* Hf3MoS5 [I4/mcm]: ML-r2SCAN saturation magnetisation μ_0M_s 0.018 T
* Nb3NiIr4 [I4/mmm]: ML-r2SCAN saturation magnetisation μ_0M_s 0.031 T
* Mn3Fe6TeO15 [R32]: ML-r2SCAN+U saturation magnetisation μ_0M_s 0.162 T
* La2CuRuO6 [C2/m]: ML-r2SCAN saturation magnetisation μ_0M_s 0.094 T
* GaRu10Co5Be32 [F-43m]: ML-r2SCAN saturation magnetisation μ_0M_s 0.095 T
* HgPu(PO4)2 [C2/m]: ML-r2SCAN saturation magnetisation μ_0M_s 0.262 T
* K6UMo2O12 [Fd-3m]: ML-r2SCAN+U saturation magnetisation μ_0M_s 0.017 T
* La4Bi4Cu4ZrTiO20 [P-1]: ML-r2SCAN+U saturation magnetisation μ_0M_s 0.001 T
* ScFe5Sn [P4/nmm]: ML-r2SCAN saturation magnetisation μ_0M_s 1.388 T
* Hf2Mn2Sc [C2/m]: ML-r2SCAN saturation magnetisation μ_0M_s 0.008 T
* SrCrSi2 [P21/c]: ML-r2SCAN saturation magnetisation μ_0M_s 0.003 T
* CaEuMnO4 [I4mm]: ML-r2SCAN+U saturation magnetisation μ_0M_s 0.719 T